Approximate values from a learned model for real and hypothetical materials (not calculations)

RaLi2O3 (P63/mmc) was studied in ML-r2SCAN and r2SCAN+rVV10, where its optical permittivity ε_opt equals 3.48.

MgHfN2 (R-3m) was studied in ML-HSE, where its optical permittivity ε_opt equals 6.64.

PbSnS2 (Pmc21) was studied in ML-r²SCAN, where its electronic part of the relative permittivity at the r²SCAN level equals 11.8.

Li2Mn10As3P5O30 (P31m) was studied in ML-r2SCAN+U and HSE06, where its optical permittivity ε_opt equals 3.00.

CaSb3F15 (P212121) was studied in ML-HSE, where its optical permittivity ε_opt equals 2.11.

Within ML-HSE, V2W2O11 (Pnma) is found to have an optical permittivity ε_opt of 4.75.

Within ML-r²SCAN, Ca2SnS4 (P21/m) is found to have an optical permittivity ε_opt of 5.20.

Within ML-HSE, Sr6ScFe(BO3)6 (R-3) is found to have an optical permittivity ε_opt of 3.13.